Estimates for ideal, clean interfaces

* Ag (001)–B-terminated YB2 (0001) interface: ML-predicted r²SCAN+rVV10 (remark: this method has passed no lab check, and failed one on pairs that react) work of separation (WoS) 3.07 J m⁻²
* Ta2B (001) grown on IrP3 (100): ML-predicted r²SCAN+rVV10 (remark: this method failed a lab check: work of separation) work of interfacial separation 4.33 J m⁻²